ML estimates for materials that may not exist:

ML-hybrid DFT (HSE06) predicts that EuLi₂SiSe₄ (I222) has an estimated smallest valence-to-conduction band separation at the same k-point of 2.14 eV.
ML-hybrid DFT (HSE06) gives CaRe₂N₄ (P6₃/mmc) an estimated smallest valence-to-conduction band separation at the same k-point of 1.72 eV.
ML-DFT (r2SCAN) gives Li9N2I3 (R-3c) an estimated smallest valence-to-conduction band separation at the same k-point of 3.15 eV.
ML-DFT (r2SCAN) predicts that ZnCrO4 (P-1) has an estimated smallest valence-to-conduction band separation at the same k-point of 2.61 eV.